Estimates for ideal, clean interfaces

compound, theory, remark, work of separation [J m-2]
TaSi2(0001) [P6_422] on a Ni3Si(111) [Pm-3m] substrate, ML-predicted r2SCAN+rVV10, -, 5.02
NaI(100) [Fm-3m] on a RuSi(110) [P2_13] substrate, ML-predicted r2SCAN+rVV10, -, 0.43
Cu2GeSe3(010) [Cc] on a CoF2(100) [P4_2/mnm] substrate, ML-predicted r2SCAN+rVV10, -, 0.37
Pt2Ge(11-21) [P-62m] on a BiNbO4(100) [Pnna] substrate, ML-predicted r2SCAN+rVV10, this method failed a lab check: work of separation, 1.13
Mo3Te4(01-12) [R-3] on a K2PtCl4(201) [P4/mmm] substrate, ML-predicted r2SCAN+rVV10, this method failed a lab check: work of separation, 0.41
SrMg(100) [Pm-3m] on a V3S(110) [I-42m] substrate, ML-predicted r2SCAN+rVV10, -, 1.91
TiW(110) [Fd-3m] [bcc (110)] on a Nd2O2Te(103) [I4/mmm] substrate, ML-predicted r2SCAN+rVV10, this method failed a lab check: work of separation, 1.78
Fm-3m La(110) on F-43m InP(110), ML-predicted r2SCAN+rVV10, this method failed a lab check: work of separation, 2.24
Co(111) [Fm-3m] on an YB2(10-11) [P6/mmm] substrate, ML-predicted r2SCAN+rVV10, -, 3.1
Na(110) bonded to TaN-ended ε-TaN-type TaN(11−21), ML-predicted r2SCAN+rVV10, "this method has passed no lab check, and failed one on pairs that react", 1.19
P63/mmc NbSe2(0001) on P63/mmc Co(10-10), ML-predicted r2SCAN+rVV10, -, 1.46
InTe(111) [Fm-3m] on a Ba2TiO4(001) [P2_1/c] substrate, ML-predicted r2SCAN+rVV10, this method failed a lab check: work of separation, 0.47
MoP(10-11) [P-6m2] on a Nd2O3(0001) [P-3m1] substrate, ML-predicted r2SCAN+rVV10, this method failed a lab check: work of separation, 1.53
TiAl(101) [P4/mmm] on a NbRu(101) [P4/mmm] substrate, ML-predicted r2SCAN+rVV10, -, 4.22
TaO2(110) [P4_2/mnm] on a NaTmS2(0001) [R-3m] substrate, ML-predicted r2SCAN+rVV10, this method failed a lab check: work of separation, 0.5
AgMg(110) on CoO-ended PtCoO2(01−11) (delafossite structure), ML-predicted r2SCAN+rVV10, "this method has passed no lab check, and failed one on pairs that react", 2.31